Machine-learning estimates, not calculations

hcp Os(10-10)/cubic LaS(100) by ML-predicted r2SCAN+rVV10 -> W_sep 3.1 J/m^2
cubic FeCo(110)/rhombohedral Pt2Te3(0001) by ML-predicted r2SCAN+rVV10 -> W_sep 1.66 J/m^2
hexagonal Be(0001)/tetragonal FePt(001) by ML-predicted r2SCAN+rVV10 -> W_sep 4.58 J/m^2
hexagonal TaB2(0001)/tetragonal V3B2(110) by ML-predicted r2SCAN+rVV10 -> W_sep 6.34 J/m^2
cubic Cs2SnCl6(100)/pyrochlore Ca2Ta2O7(100) by ML-predicted r2SCAN+rVV10 -> W_sep 0.63 J/m^2
orthorhombic ScAlN2(010) [wurtzite (10-10)]/cubic Rb2PtCl6(100) by ML-predicted r2SCAN+rVV10 -> W_sep 0.69 J/m^2
rhombohedral LiRhO2(10-14)/P-AuBr(001) by ML-predicted r2SCAN+rVV10 -> W_sep 0.51 J/m^2
CaFe2O4-type SrY2O4(001)/tetragonal PtS(101) by ML-predicted r2SCAN+rVV10 -> W_sep 1.18 J/m^2
Pm-3m NdCd(110) on P-62m TaN(10-11) by ML-predicted r2SCAN+rVV10 -> W_sep 2.64 J/m^2
P63/mmc CuS(0001) on Pmn21 Ag3AsS4(010) by ML-predicted r2SCAN+rVV10 (remark: this method failed a lab check: work of separation) -> W_sep 0.73 J/m^2
trigonal BeF2(10-10)/rhombohedral AlF3(01-12) by ML-predicted r2SCAN+rVV10 -> W_sep 2.1 J/m^2
bcc W(110)/monoclinic Ni5Ge3(110) by ML-predicted r2SCAN+rVV10 -> W_sep 4.28 J/m^2
ScN(001)/Pt(111) interface by ML-predicted r2SCAN+rVV10 (remark: this method failed its lab check) -> W_sep 2.18 J/m^2
cubic PdCu3(100)/cubic V3Si(100) by ML-predicted r2SCAN+rVV10 -> W_sep 3.8 J/m^2
cubic YMg(100)/C15 YRh2(111) by ML-predicted r2SCAN+rVV10 -> W_sep 3.12 J/m^2
cubic HfN(100)/trigonal SiO2(10-10) by ML-predicted r2SCAN+rVV10 (remark: this method failed a lab check: work of separation) -> W_sep 2.84 J/m^2
P6422 TaSi2(10-10) on I4/mmm HfH2(112) by ML-predicted r2SCAN+rVV10 -> W_sep 3.59 J/m^2
hexagonal NbN(10-10)/rhombohedral Bi2Se3(0001) by ML-predicted r2SCAN+rVV10 (remark: this method failed a lab check: work of separation) -> W_sep 0.31 J/m^2
P4/mmm TiAl(001) on P6/mmm TiB2(10-11) by ML-predicted r2SCAN+rVV10 -> W_sep 4.97 J/m^2
cubic Cu3Au(100)/monoclinic HfSe3(101) by ML-predicted r2SCAN+rVV10 (remark: this method failed a lab check: work of separation) -> W_sep 1.86 J/m^2
Pm-3n Nb3Ge(111) on Fm-3m La(111) by ML-predicted r2SCAN+rVV10 -> W_sep 2.83 J/m^2
Pmmn CuTe(001) on P21 HfZrO4(001) [ferroelectric hafnia (100)] by ML-predicted r2SCAN+rVV10 (remark: this method failed a lab check: work of separation) -> W_sep 0.31 J/m^2
hexagonal TaS2(0001)/tetragonal Bi2O2Te(112) by ML-predicted r2SCAN+rVV10 (remark: this method failed a lab check: work of separation) -> W_sep 0.51 J/m^2
orthorhombic YFeO3(001)/tetragonal Si3Ge(112) [diamond structure (110)] by ML-predicted r2SCAN+rVV10 -> W_sep 2.43 J/m^2
GaN(10−10)/Cr(110) interface by ML-predicted r2SCAN+rVV10 (remark: this method failed its lab check) -> W_sep 2.98 J/m^2
TiC(001)/Cu(111) interface by ML-predicted r2SCAN+rVV10 (remark: this method has passed no lab check, and failed one on pairs that react) -> W_sep 2.45 J/m^2
tetragonal Hf2Ge(101)/cubic RbCaF3(110) by ML-predicted r2SCAN+rVV10 (remark: this method failed a lab check: work of separation) -> W_sep 0.99 J/m^2
TiSi2(001) (Cmcm)/tetragonal Ta2Ni(211) by ML-predicted r2SCAN+rVV10 -> W_sep 4.09 J/m^2
orthorhombic Pd7Se4(110)/orthorhombic KCuO2(010) by ML-predicted r2SCAN+rVV10 (remark: this method failed a lab check: work of separation) -> W_sep 0.62 J/m^2
Pm-3m LaPb3(100) on F-43m BeS(100) by ML-predicted r2SCAN+rVV10 (remark: this method failed a lab check: work of separation) -> W_sep 1.13 J/m^2
cubic Nb3Ge(111)/bcc K(110) by ML-predicted r2SCAN+rVV10 -> W_sep 0.86 J/m^2
cubic V3Si(111)/C40 NbGe2(0001) by ML-predicted r2SCAN+rVV10 -> W_sep 3.89 J/m^2